Output of a DFT surrogate for materials that may not exist (not calculations):

At the ML-HSE06 + SOC level, the Si0.78125Ge0.1875Sn0.03125–Hg0.375Zn0.3125Cd0.3125S heterointerface grown on Si(001) (remark: this method failed a lab check) shows a valence band step from Hg0.375Zn0.3125Cd0.3125S to Si0.78125Ge0.1875Sn0.03125 of 0.9 eV.